Surrogate-model predictions

P42/mnm CrO2(100) grown on Fm-3m NiO(100) by ML-predicted r2SCAN+rVV10 (remark: this method failed a lab check: work of separation) → ideal work of separation (W_sep) 1.19 J/m^2
Fm-3m YH2(111) on R-3m GaGeTe(0001) by ML-predicted r2SCAN+rVV10 (remark: this method failed a lab check: work of separation) → ideal work of separation (W_sep) 0.45 J/m^2
Fm-3m Ag(110) grown on P63/mmc Ti2AlN(0001) by ML-predicted r2SCAN+rVV10 → ideal work of separation (W_sep) 3.04 J/m^2
I4/mcm Ta2Ni(211) grown on I4/mmm Mn2Au(110) by ML-predicted r2SCAN+rVV10 → ideal work of separation (W_sep) 3.71 J/m^2
AgMg(110) coating on CaZrO3(001) by ML-predicted r2SCAN+rVV10 (remark: this method failed a lab check: a work of adhesion's change between two substrates) → separation work 1.27 J/m^2
Fm-3m Yb(111) on P21/c BaO2H2(001) by ML-predicted r2SCAN+rVV10 (remark: this method failed a lab check: work of separation) → ideal work of separation (W_sep) 0.94 J/m^2
Fm-3m Al(100) grown on P6/mmm ScB2(0001) by ML-predicted r2SCAN+rVV10 → ideal work of separation (W_sep) 3.86 J/m^2
Pm-3m LiTl(111) grown on I4/mcm CuAl2(110) by ML-predicted r2SCAN+rVV10 → ideal work of separation (W_sep) 1.75 J/m^2
P42/mnm Ti2N(210) grown on P4/mmm Sr2Nb5O9(001) by ML-predicted r2SCAN+rVV10 → ideal work of separation (W_sep) 2.47 J/m^2
I4/mcm Nb5Ge3(110) grown on P63mc AlN(10-10) by ML-predicted r2SCAN+rVV10 (remark: this method failed a lab check: work of separation) → ideal work of separation (W_sep) 2.87 J/m^2
P-62m Pd2Si(10-10) grown on R-3 ZnSnF6(01-12) by ML-predicted r2SCAN+rVV10 (remark: this method failed a lab check: work of separation) → ideal work of separation (W_sep) 0.5 J/m^2
I4/mcm Mo5Si3(100) grown on I4/mmm TaNi2(001) by ML-predicted r2SCAN+rVV10 → ideal work of separation (W_sep) 4.78 J/m^2
F-43m GaN(110) grown on P-3m1 CaCd2As2(10-11) by ML-predicted r2SCAN+rVV10 → ideal work of separation (W_sep) 0.88 J/m^2
I4/mmm WSi2(001) grown on Ccce AuSn4(110) by ML-predicted r2SCAN+rVV10 → ideal work of separation (W_sep) 1.62 J/m^2
Pnma MoO3(100) grown on F-43m SiGe(110) by ML-predicted r2SCAN+rVV10 → ideal work of separation (W_sep) 1.38 J/m^2
I4/mcm W5Si3(100) grown on I41/amd YVO4(110) by ML-predicted r2SCAN+rVV10 (remark: this method failed a lab check: work of separation) → ideal work of separation (W_sep) 1.24 J/m^2
P4/nmm Ta2Se(001) grown on Pm-3m SrHg(100) by ML-predicted r2SCAN+rVV10 → ideal work of separation (W_sep) 1.19 J/m^2
I4mm Pb2ZrTiO6(100) [perovskite (110)] grown on F-43m LiZnP(110) by ML-predicted r2SCAN+rVV10 → ideal work of separation (W_sep) 1.43 J/m^2
P21/c SrBiO3(10-1) grown on P63/mmc MoS2(0001) by ML-predicted r2SCAN+rVV10 → ideal work of separation (W_sep) 0.38 J/m^2
Fm-3m TaC(100) on P21/c Pt5Se4(001) by ML-predicted r2SCAN+rVV10 → ideal work of separation (W_sep) 1.44 J/m^2
P213 RhSi(110) on Fm-3m LaSb(100) by ML-predicted r2SCAN+rVV10 → ideal work of separation (W_sep) 1.51 J/m^2
R-3m Y2C(0001) grown on P21/c MoO2(10-1) by ML-predicted r2SCAN+rVV10 → ideal work of separation (W_sep) 3.08 J/m^2
P2/c MgWO4(010) on Pm-3m Ca3BiN(100) by ML-predicted r2SCAN+rVV10 → ideal work of separation (W_sep) 1.27 J/m^2
Pm-3m YbPd(111) grown on Pm-3m KMgF3(110) by ML-predicted r2SCAN+rVV10 (remark: this method failed a lab check: work of separation) → ideal work of separation (W_sep) 0.92 J/m^2